{"compound": "a-Si0.96Sc0.04O1.14N0.56", "method": "ML-HSE06 hybrid DFT", "remark": "a learned potential made the glass", "estimated electronic gap counting tail states [eV]": 4.38}
{"compound": "a-(SiO2)0.515(Sc2O3)0.198(MgO)0.287", "method": "ML-r2SCAN meta-GGA", "remark": "a learned potential made the glass", "estimated electronic gap counting tail states [eV]": 4.29}
{"compound": "a-Si0.73Y0.27O0.93N0.62", "method": "ML-r2SCAN meta-GGA", "remark": "a learned potential made the glass", "estimated electronic gap counting tail states [eV]": 3.53}
{"compound": "a-Si0.86Ta0.14O1.08N0.66", "method": "ML-r2SCAN meta-GGA", "remark": "a learned potential made the glass", "estimated electronic gap counting tail states [eV]": 2.36}
{"compound": "a-(SiO2)0.682(Y2O3)0.156(MgO)0.162", "method": "ML-HSE06 hybrid DFT", "remark": "a learned potential made the glass", "estimated electronic gap counting tail states [eV]": 5.73}
{"compound": "a-Ga0.55Al0.38La0.07O0.81N0.46", "method": "ML-HSE06 hybrid DFT", "remark": "a learned potential made the glass", "estimated electronic gap counting tail states [eV]": 3.46}
{"compound": "a-As31Sb18Te27Se24 (at.%)", "method": "ML-HSE06 hybrid DFT", "remark": "a learned potential made the glass", "estimated bandgap without tail states [eV]": 1.55}
{"compound": "a-Ge14Sb20Se16S50 (at.%)", "method": "ML-HSE06 hybrid DFT", "remark": "a learned potential made the glass", "estimated bandgap without tail states [eV]": 2.54}
{"compound": "a-Si7Sb15Te78 (at.%)", "method": "ML-HSE06 hybrid DFT", "remark": "a learned potential made the glass", "estimated bandgap without tail states [eV]": 1.21}
{"compound": "amorphous Si82La18 oxynitride with 17% N", "method": "ML-HSE06 hybrid DFT", "remark": "a learned potential made the glass", "estimated electronic gap counting tail states [eV]": 4.76}
{"compound": "a-Ti0.49Si0.37Al0.14O1.48N0.3", "method": "ML-r2SCAN meta-GGA", "remark": "a learned potential made the glass", "estimated electronic gap counting tail states [eV]": 2.22}
{"compound": "a-(Sc2O3)0.37(SiO2)0.315(TiO2)0.315", "method": "ML-r2SCAN meta-GGA", "remark": "a learned potential made the glass", "estimated electronic gap counting tail states [eV]": 3.35}
{"compound": "amorphous Ge18Si16Se66", "method": "ML-r2SCAN+D3", "remark": "a learned potential made the glass", "estimated bandgap without tail states [eV]": 1.88}
{"compound": "a-Se70Sb20Ge10", "method": "ML-r2SCAN+D3", "remark": "a learned potential made the glass", "estimated bandgap without tail states [eV]": 1.39}
{"compound": "amorphous Al52Y36Si8Ti4 oxide", "method": "ML-HSE06 hybrid DFT", "remark": "a learned potential made the glass", "estimated electronic gap counting tail states [eV]": 4.86}
{"compound": "a-(La2O3)0.459(Al2O3)0.252(Sc2O3)0.09(SiO2)0.198", "method": "ML-HSE06 hybrid DFT", "remark": "a learned potential made the glass", "estimated electronic gap counting tail states [eV]": 5.26}